{"formula": "RhTiF6", "sg": "C2/m, No. 12", "xc": "ML-r2SCAN+rVV10", "formation enthalpy [eV atom⁻¹]": -2.78}
{"formula": "P41212 SiO2(100) on P63/mmc MoTe2(0001)", "xc": "ML-r2SCAN+rVV10 with HSE06 band edges", "valence-band edge of SiO2 above that of MoTe2 [eV]": -3.40}
{"formula": "TaInSi", "sg": "P4/nmm", "case": "(102) surface", "xc": "ML-r²SCAN", "electron work function [eV]": 4.30}
{"formula": "β-AlGaO3/β-(InxGa1−x)2O3 (x = 0.125) heterojunction on β-Al0.25In0.5Ga1.25O3(010)", "xc": "an ML model of a dielectric-dependent hybrid with spin–orbit coupling", "remark": "this method failed a lab check", "conduction-band edge of β-In0.25Ga1.75O3 above that of β-AlGaO3 [eV]": -1.14}